Machine-learning estimates, not calculations

With estimated HSE06, we obtain for a complex of Ca at an Al site and a Hf atom occupying an Al site in α-Al2O3 (remark: shallow levels aren't counted) a -1/-2 charge-state transition energy above the VBM of 7.75 eV.

Calculations on a complex of Fe in place of one Si atom and a Mn_Si substitution in sinoite (Si2N2O) with ML-estimated HSE06 (remark: shallow levels aren't counted) yield a -2/-3 ionization level above the VBM of 4.8 eV.

With surrogate HSE06, we obtain for the 1NN complex of an extra Fe atom between lattice sites with Ta at a site normally held by Ti in tetragonal SrTiO3 (remark: shallow levels aren't counted) a transition level above valence band (+3/+2) of 1.65 eV.

Calculations on a complex of niobium substituting for boron and an extra, interstitial beryllium atom in h-BN with estimated HSE06 (remark: shallow levels aren't counted) yield an energy of the -1/-2 transition above the valence band top of 5.4 eV.

With ML-HSE06, we obtain for a nearest-neighbor pair of substitutional P on the Zr sublattice and Na substituting for Zr in HfZrO4 in Pc (an ordered alloy) (remark: shallow levels aren't counted) a position of the -4/-6 level above the VBM of 5.39 eV.

Calculations on an interstitial Ni atom next to a single S atom replacing Si in 4H-SiC with estimated HSE06 (remark: shallow levels aren't counted) yield a +1/0 thermodynamic level (from VBM) of 2.16 eV.

With ML-predicted HSE06, we obtain for a vacant Si site paired with a K_i interstitial in β-Si3N4 (remark: shallow levels aren't counted) a 0/-1 level relative to the VBM of 1.03 eV.

Calculations on the Sr_Hf-Mn_i complex in polar orthorhombic HfO2 with estimated HSE06 (remark: shallow levels aren't counted) yield a transition level above valence band (-4/-5) of 5.98 eV.

With estimated HSE06, we obtain for Li substituting for Ga paired with an extra, interstitial Be atom in β-Ga2O3 (remark: shallow levels aren't counted) a thermodynamic +1/0 level above the valence band of 0.84 eV.

Calculations on interstitial Cu and an extra Fe atom between lattice sites side by side in rutile GeO2 with ML-predicted HSE06 (remark: shallow levels aren't counted) yield a ε(+4/+3) referenced to the valence band edge of 1.04 eV.

Calculations on a nearest-neighbor pair of a nitrogen atom at an interstitial site and sodium at a gallium site in InGaZnO4 in P2/m (an ordered alloy) with estimated HSE06 (remark: shallow levels aren't counted) yield a thermodynamic -1/-2 level above the valence band of 2.75 eV.

Calculations on the nearest-neighbour configuration of an extra Fe atom between lattice sites and substitutional Li on the La site in hexagonal La2O3 in P-3m1 with estimated HSE06 (remark: shallow levels aren't counted) yield a transition level above valence band (+2/+1) of 1.28 eV.

Calculations on substitutional Sr on the Zr sublattice next to a Be atom at an interstitial site in monoclinic ZrO2 in P21/c with ML-estimated HSE06 (remark: shallow levels aren't counted) yield a transition level above valence band (0/-2) of 4.67 eV.

Calculations on interstitial Cu next to interstitial O in diamond with ML-HSE06 (remark: shallow levels aren't counted) yield a ε(+1/-1) − E_V of 2.83 eV.

With ML-estimated HSE06, we obtain for the P_Si-Fe_i pair in silicon (remark: shallow levels aren't counted) a thermodynamic +2/+1 level above the valence band of 0.28 eV.

With estimated HSE06, we obtain for the Li_Ga-Sn_Ga complex in alpha-GaN (remark: shallow levels aren't counted) a E(+1/0) − E_VBM of 0.22 eV.

With surrogate HSE06, we obtain for Si on O's site next to interstitial N in wurtzite ZnO (remark: shallow levels aren't counted) a ε(+1/0) − E_V of 2.02 eV.

With ML-HSE06, we obtain for the Zn_Si-H_i complex in α-quartz SiO2 (remark: shallow levels aren't counted) a E(-1/-3) − E_VBM of 7.5 eV.

With ML-HSE06, we obtain for substitutional Al on the In sublattice paired with S replacing an O atom in bixbyite In2O3 in Ia-3 (remark: shallow levels aren't counted) a (+6/+4) level measured from the valence band maximum of 0.69 eV.

Calculations on Al on Hf's site next to B on Hf's site in hafnon, HfSiO4 with ML-estimated HSE06 (remark: shallow levels aren't counted) yield a -3/-4 ionization level above the VBM of 6.86 eV.

With ML-predicted HSE06, we obtain for Mo on W's site next to Na on W's site in bulk 2H-WS2 (remark: shallow levels aren't counted) a position of the -1/-2 level above the VBM of 0.7 eV.

With surrogate HSE06, we obtain for the As_N-V_Al pair in wurtzite AlN in P63mc (remark: shallow levels aren't counted) a transition level above valence band (0/-1) of 2.66 eV.